Machine-learning estimates, not calculations

## ZrHfO$_{4}$ in No. 7, pair made of Si incorporated on the Hf sublattice and Sc incorporated on the Zr sublattice, chemically ordered alloy
ML-predicted HSE06 results
binding energy E$_{b}$ (Sc$_{\mathrm{Zr}}$′ + Si$_{\mathrm{Hf}}^{•}$ -> (Sc$_{\mathrm{Zr}}$–Si$_{\mathrm{Hf}}$)$^{×}$, positive means attraction): 0.32 eV

## cubic diamond (C), pair made of Mn in an interstitial position and a Ge substitutional
surrogate HSE06 results
binding energy E$_{b}$ (Ge$_{\mathrm{C}}^{×}$ + Mn$_{\mathrm{i}}^{•}$ -> (Ge$_{\mathrm{C}}$–Mn$_{\mathrm{i}}$)$^{•}$, positive means attraction): 0.44 eV

## argutite (GeO$_{2}$), pair made of Ga incorporated on the Ge sublattice and Ga incorporated on the Ge sublattice
ML-predicted HSE06 results
remark: shallow levels aren't counted
(-/2-) double acceptor level above the valence band: 0.9 eV

## beta-Ga2O3 in C2/m, As on O's site next to F on O's site
ML-HSE06 results
binding energy E$_{b}$ (As$_{\mathrm{O}}^{•••}$ + F$_{\mathrm{O}}^{•}$ -> (As$_{\mathrm{O}}$–F$_{\mathrm{O}}$)$^{••••}$, positive means attraction): -0.73 eV

## ZnO in P63mc, Sn migration by the interstitial mechanism, wurtzite, charge 0
ML-HSE06 results
migration barrier: 0.96 eV

## Y$_{2}$O$_{3}$ in No. 206, migration of the Se$_{\mathrm{O}}$–Va$_{\mathrm{O}}$ pair, bixbyite, net charge 0
estimated r²SCAN results
migration barrier: 2.53 eV

## Ge-I, pair made of a Zn substitutional and an Al substitutional
ML-HSE06 results
binding energy E$_{b}$ (Al$_{\mathrm{Ge}}$′ + Zn$_{\mathrm{Ge}}$′′ + 2 h⁺ -> (Al$_{\mathrm{Ge}}$–Zn$_{\mathrm{Ge}}$)′, positive means attraction): -0.13 eV

## TiO2 in P42/mnm, Cu migration by the interstitial mechanism, rutile, charge +3
estimated r²SCAN results
migration barrier: 0.44 eV